Learned estimates of DFT results for real and hypothetical materials (not simulated directly):

ML-r²SCAN run on CdN2H6F2 (space group C2/m) finished: total (electronic + ionic) dielectric constant = 5.48
ML-DD-r2SCANH with spin-orbit coupling run on LiCoS2 (lithium cobalt sulfide) (space group R-3) finished: predicted band gap = 1.75 eV
ML-r2SCAN+rVV10 run on Si(110) with a LaB6(111) overlayer, coincidence cell 2 (remark: this method failed a lab check) finished: ideal work of separation (W_sep) = 1.73 J/m2
ML-HSE06+SOC run on GaAs1−xSbx (x = 0.0625)/InxAl1−xP (x = 0.75) heterostructure on InAs(001) (remark: this method failed a lab check) finished: E_c(In0.75Al0.25P) - E_c(GaAs0.9375Sb0.0625) = 0.57 eV
ML-r²SCAN run on intermetallic Sc2V5 (space group I4/mmm) finished: heat of formation = 0.07 eV atom⁻¹
ML-r2SCAN+rVV10 with HSE06 band edges run on BeZnTe2 (beryllium zinc telluride) (space group I-42d), Zn_Te defect (remark: further charges may be stable) finished: (0/-) defect level above the top of the valence band = 1.52 eV
ML-r2SCAN+rVV10 run on SiGe(110) with a Ti5Al2C3(0001) overlayer (remark: this method failed a lab check) finished: ideal work of separation (W_sep) = 3.80 J/m2
ML-r²SCAN run on amorphous Si91Ta9 oxynitride with 68% N (remark: a learned potential made the glass) finished: static k value = 8.3
ML-r²SCAN run on (100) Tl2KPO4 surface (space group Pmn2_1) finished: ionization potential = 5.09 eV
ML-r²SCAN run on P in Pt at 500 K finished: grain boundary segregation free energy = -1.46 eV
ML-HSE run on C11H12Br2N2OS (space group P-1) finished: predicted band gap = 3.79 eV
ML-r2SCAN with HSE06 band edges run on SrClF (space group P4/nmm), Li_Sr defect, Δμ at the growth limit of lowest defect ΔH_f (remark: further charges may be stable) finished: energy of defect formation with the Fermi level at the gap centre = -0.01 eV
ML-r2SCAN+rVV10 run on LaRhSe3 (space group Pnma), temperature: 300 finished: directionally averaged lattice thermal conductivity κ_l at 300 K for a monoisotopic composition (Peierls–Boltzmann equation, r2SCAN) = 4.1 W/m-K
an ML model of a learned potential run on a-As–Sb (83 at.% As and 17 at.% Sb) finished: density = 5.01 g/cm³
ML-r²SCAN run on V2Rh5Ga (space group Pbam) finished: predicted band gap = 0.00 eV
ML-r²SCAN run on MgPdMo2H6 (space group Fm-3m) finished: bulk modulus B_0 = 160 GPa